InLaPd₂ in P6₃/mmc | ML-r²SCAN | stiffness coefficient c33: 108 GPa
Ra2YPu2CrCu2O13 in P1 | ML-r²SCAN | ΘCW: -10 K
Y3Sc3TaPdPt3 in Pmm2 | ML-r²SCAN | lowest plasma frequency ωp: 1.59 eV
Co₂KTe₄ in R3̄m | ML-r2SCAN+rVV10 | modulus of the electron spin polarization P(EF): 2.9 %
O₅SeW in P4/n | ML-r2SCAN+U+rVV10 | phonon free energy at 600 K: -40 meV/atom
C₂CdCr₄Sn in P6̄m2 | ML-r²SCAN | hydrostatic bulk modulus: 111 GPa
Al₁₂MgY₄ in P6/mmm | ML-r²SCAN | small-sphere absorption in water over the 400–700 nm range: 10.7 μm²/μm³
NbO₉Sr₃V₂ in Cm | ML-r2SCAN+U | compressional wave velocity: 7.59 km/s